Estimates from a network trained on simulations for possibly hypothetical materials.

Calculations on a magnesium dopant on a lanthanum site (Mg_La) in SrLaCuN2 in #164 (in the growth limit that most favours this defect) with ML-r2SCAN with HSE06 band edges (remark: further charges may be stable) yield an E_form (EF at midgap) of 1.85 eV.
Calculations on H on Se's site in AgGaP2Se6 in P-31c (in the growth that favours it most) with ML-r2SCAN+rVV10 with HSE06 band edges (remark: further charges may be stable) yield an E_form (EF at midgap) of 1.39 eV.
With ML-r2SCAN with HSE06 band edges, we obtain for barium on the magnesium site (Ba_Mg) in BaMgAsH in #129 (in the growth limit that most favours this defect) (remark: further charges may be stable) an E_form (EF at midgap) of 2.18 eV.
With ML-r2SCAN with HSE06 band edges, we obtain for an oxygen self-interstitial (O_i) in distrontium stannate in #55 (in the growth limit that most favours this defect) (remark: further charges may be stable) an E_form (EF at midgap) of 1.82 eV.